formula & symmetry & theory & reflectance R (hν < Eg) \\
\hline
CaDyGa3Hg3S10 & P21 & ML-HSE06 & 0.167 \\
Ca3CoMoO6 & C2/c & ML-HSE06 & 0.127 \\
KIn5Se8 & C2/m & ML-HSE06 & 0.219 \\
ordered In0.5Ga0.5Br2 & P2/c & ML-HSE06 & 0.101 \\
In3Si2S8 & P2221 & ML-HSE06 & 0.174 \\
CsSbClF3 & I-42m & ML-r2SCAN & 0.0601 \\
BaVF7 & P-1 & ML-HSE06 & 0.0536 \\
InGaSe3 & Cc & ML-r2SCAN and r2SCAN+rVV10 & 0.202 \\
MgCuSi2O6 & P-1 & ML-HSE06 & 0.068 \\
SrTeO4 & I41/amd & ML-HSE06 & 0.0610 \\
AgV(SO4)2 & C2/m & ML-HSE06 & 0.069 \\
HfFeIrAl & F-43m & ML-HSE06 & 0.417 \\